Estimated by a model fitted to DFT

{"formula": "Fm-3m Ir2P(111) on Cmcm Ta3N5(001)", "xc": "surrogate r2SCAN+rVV10", "remark": "this method failed a lab check: work of separation", "work of separation [J/m²]": 2.18}
{"formula": "C2/m Ni3Sn4(001) on I41/amd MoB(001)", "xc": "surrogate r2SCAN+rVV10", "work of separation [J/m²]": 2.75}